# ML estimates for known or invented materials (not calculations)

We ran ML-DFT-r2SCAN on amorphous cobalt-iron-boron (57 at.% Co, 23 at.% Fe and 20 at.% B) (remark: a learned potential made the glass) and found that its energy of formation ΔE$_f$ is 0.01 eV per atom.
When amorphous Zn48Sb43Al9 oxide is calculated with ML-r2SCAN+rVV10 (remark: a learned potential made the glass), the energy of formation ΔE$_f$ is -1.73 eV per atom.